These calculated values have been blurred a little, so none is exact.

The approximate DFT-r2SCAN number for the metastable transition level above valence band (+1/0) of O on N's site next to interstitial H in BN (F-43m) is 1.79 eV.
Going by approximate DFT-HSE06, the metastable transition level above valence band (+1/0) for Ca<sub>Zr</sub>-La<sub>Zr</sub> in monoclinic ZrO<sub>2</sub> (remark: the host may rearrange around Ca_Zr–La_Zr(0)) should be about 0.18 eV.
With the approximate DFT-r2SCAN functional, the metastable transition level above valence band (-3/-4) for Ti<sub>Zr</sub>-v<sub>Zr</sub> in monoclinic ZrO<sub>2</sub> (remark: Ti_Zr–v_Zr can rearrange into a lower defect) works out to 1.3 eV.
Note that the approximate DFT-HSE06 metastable transition level above valence band (+5/+4) for Ca<sub>Ga</sub>-P<sub>N</sub> in wurtzite GaN (P6<sub>3</sub>mc) (remark: Ca_Ga–P_N(+5) can rearrange into a lower defect; Ca_Ga–P_N(+5) may not be converged; Ca_Ga–P_N can rearrange into a lower defect) is about 0.85 eV.
Approximate DFT-r2SCAN | Si<sub>Y</sub>-v<sub>Y</sub> in cubic Y<sub>2</sub>O<sub>3</sub> | metastable transition level above valence band (-2/-3) | about 4.56 eV
At the approximate DFT-HSE06 level, the metastable transition level above valence band (+2/+1) for Al<sub>Zn</sub>-H<sub>i</sub> in zinc-blende ZnSe (F-43m) is 2.2 eV.
According to approximate DFT-r2SCAN, the metastable transition level above valence band (+3/+2) for C on Al's site next to a vacancy of O in α-Al2O3 (R-3c) (remark: C_Al–v_O(+3) may not be converged; C_Al–v_O can rearrange into a lower defect) equals 2.3 eV.
Approximate DFT-r2SCAN predicts the metastable transition level above valence band (+3/+2) for Be<sub>Al</sub>-C<sub>N</sub> in 2H-AlN to be about 0.16 eV.
In the case of Mg<sub>Ti</sub>-v<sub>O</sub> in tetragonal TiSrO<sub>3</sub> (remark: sensitive to the host's soft mode; the perfect host can distort, which the reference lacks), the metastable transition level above valence band (+1/0) from approximate DFT-HSE06 is about 0.02 eV.
For Si<sub>Y</sub>-Si<sub>Y</sub> in cubic Y<sub>2</sub>O<sub>3</sub> (Ia-3), the metastable transition level above valence band (+2/+1) expected from approximate DFT-HSE06 is about 4.56 eV.
